Machine-learning estimates, not calculations

| compound | symmetry | case | functional | remark | result |
|---|---|---|---|---|---|
| baddeleyite-type HfO2 | - | Sc_Hf–Ta_Hf complex | ML-hybrid DFT (HSE06) | shallow levels aren't counted | E(+/0) - E_VBM 0.34 eV |
| 4H-SiC | P63mc | F on C's site next to interstitial Ni | ML-estimated hybrid DFT (HSE06) | shallow levels aren't counted | E(+/0) - E_VBM 2.26 eV |
| sinoite (N2OSi2) | - | Te_O–H_i complex | ML-predicted hybrid DFT (HSE06) | shallow levels aren't counted | E(+/-) - E_VBM 3.81 eV |
| α-quartz GeO2 | P3_121 | Y_Ge–Na_i complex | ML-estimated hybrid DFT (HSE06) | shallow levels aren't counted | E(+/0) - E_VBM 1.3 eV |